Estimates for ideal, clean interfaces

{"compound": "P63/mmc Pt2B(0001) on Pm-3m LaAlO3(110)", "method": "ML-predicted r2SCAN+rVV10", "remark": "this method failed a lab check: work of separation", "work of separation per unit area [J/m2]": 1.42}
{"compound": "tetragonal Zr3Te(110) deposited on cubic Al(110)", "method": "ML-predicted r2SCAN+rVV10", "work of separation per unit area [J/m2]": 3.9}
{"compound": "rhombohedral Sr2NBr(10-14) deposited on trigonal CaZn2As2(10-11)", "method": "ML-predicted r2SCAN+rVV10", "work of separation per unit area [J/m2]": 0.9}
{"compound": "P63/mmc Dy(10-10) on Fm-3m BaF2(110)", "method": "ML-predicted r2SCAN+rVV10", "remark": "this method failed a lab check: work of separation", "work of separation per unit area [J/m2]": 0.89}
{"compound": "hexagonal GaN(11-20) deposited on orthorhombic ZrO2(210)", "method": "ML-predicted r2SCAN+rVV10", "work of separation per unit area [J/m2]": 1.59}
{"compound": "P4/mmm FePt(100) on P4/mbm RbAlF4(001)", "method": "ML-predicted r2SCAN+rVV10", "remark": "this method failed a lab check: work of separation", "work of separation per unit area [J/m2]": 0.12}
{"compound": "Ca(001) on Ga2O3(11−20) (corundum structure)", "method": "ML-predicted r2SCAN+rVV10", "remark": "this method failed a lab check: a work of adhesion's change between two substrates", "interface separation energy [J/m2]": 2.45}
{"compound": "hexagonal Ti3Al(10-10) deposited on cubic Pt(100)", "method": "ML-predicted r2SCAN+rVV10", "work of separation per unit area [J/m2]": 6.34}